Estimates, from a fitted model

Columns: ML-estimated tensile modulus [GPa]; ML-estimated ΔH_f [eV/atom]
FeTi2O2(AsO4)2 is 120, -2.2
Hf0.6Ti0.4N is 420, -1.9
KLi3WO5 is 90, -2.3
CaMg5Bi4 is 47, -0.48
ZrTiC2 is 420, -1.0
Zr2V2Si3P is 280, -0.9
Ba0.42Ni4Sn1.22Sb10.78 is 110, -0.24
Ti0.2V0.8C is 470, -0.63
HfCl4O12 is 32, -0.54
CoCuNi is 180, 0.00
CuPrSb (P6_3mc, No. 186) is 100, -0.8
Ti4NbSbSi4 is 250, -0.76
hafnium pyrophosphate is 140, -3.0
Nb2AlB is 300, -0.58
Sc0.12Yb1.88Si2O7 is 190, -3.5
Co2MnMg0.25Ge0.75 is 230, -0.29
GdW12 (Fm-3m, No. 225) is 320, 0.03
Ge0.4Co0.6 is 200, -0.21
Mn0.971Ni0.029 is 180, -0.07
O8V2W is 120, -2.2
Ta0.3267Au0.0033Fe0.22Al0.45 is 270, -0.36
NdHo2LiO5 is 170, -3.5
SmMn2Fe2 is 110, -0.06
HoNiGe2 is 120, -0.73